Values estimated by a neural network for real and hypothetical materials (not first-principles results).

Calculations on orthorhombic RbCuNp2S4 in Cmcm with ML-DFT-r2SCAN yield a hole mass of 1.56 m_e.
Calculations on monoclinic C18H12CuN2O2 in P2_1/c with ML-r2SCAN+rVV10 yield a hole mass of 10.4 m_e.
Calculations on rhombohedral SbHTeS in R3m with ML-r2SCAN+rVV10 yield a hole mass of 0.58 m_e.
Calculations on triclinic Pr3GdZr2B4O16 in P-1 with ML-DFT-r2SCAN yield a hole mass of 5.2 m_e.
With ML-DFT-r2SCAN, we obtain for K2Tm2US6 in C2/m a hole mass of 19.7 m_e.
With ML-DFT-r2SCAN, we obtain for monoclinic BaMnSc2S5 in C2 a hole mass of 4.2 m_e.
With ML-r2SCAN+rVV10, we obtain for monoclinic Sc2ICl2 in C2/m a hole mass of 5.6 m_e.
Calculations on tetragonal SnSeS2 in P-42_1m with ML-r2SCAN+rVV10 yield a hole mass of 1.06 m_e.
Calculations on Pb6H12CuN6O10 in P-1 with ML-r2SCAN+rVV10 yield a hole mass of 11.5 m_e.
With ML-r2SCAN+rVV10, we obtain for C3H5CuIF3Pt in P-1 a hole mass of 4.0 m_e.
With ML-r2SCAN+U, we obtain for monoclinic Sr3Al2TeO9 in C2/m a hole mass of 1.70 m_e.
With ML-r2SCAN+rVV10, we obtain for trigonal HgCd2F6 in P3_112 a hole mass of 4.8 m_e.
With ML-DFT-r2SCAN, we obtain for rhombohedral BaCa2V2O8 in R-3 a hole mass of 4.7 m_e.
Calculations on La3AsO5I2 in Cc with ML-r2SCAN+rVV10 yield a hole mass of 2.79 m_e.
With ML-r2SCAN+rVV10, we obtain for BaSr2Ti2GeO9 in P-6 a hole mass of 2.86 m_e.
With ML-r2SCAN+rVV10, we obtain for tetragonal Ga4Al5Sb9 in I-4m2 a hole mass of 0.35 m_e.
With ML-r2SCAN+rVV10, we obtain for Tl4Y3SbS8 in R-3m a hole mass of 0.37 m_e.
With ML-r2SCAN+U+rVV10, we obtain for triclinic C5H18N2O21Te6V3 in P1 a hole mass of 15.6 m_e.
With ML-DFT-r2SCAN, we obtain for TlBeCrS3 in Cmcm a hole mass of 0.92 m_e.
With ML-r2SCAN+rVV10, we obtain for triclinic C13H9CdN5S5 in P-1 a hole mass of 7.7 m_e.
Calculations on orthorhombic AcThPaO6 in Imm2 with ML-DFT-r2SCAN yield a hole mass of 1.86 m_e.
With ML-DFT-r2SCAN, we obtain for rhombohedral Ag2O3 in R-3c a hole mass of 1.76 m_e.
With ML-DFT-r2SCAN, we obtain for Ca2SiSe4 in Pnma a hole mass of 1.64 m_e.
With ML-DFT-r2SCAN, we obtain for BaYBO4 in Pm a hole mass of 2.63 m_e.